Output of a DFT surrogate (not first-principles results)

[ML-r²SCAN+rVV10] YMo2SbO9 (space group C2/c): predicted energy band gap = 3.34 eV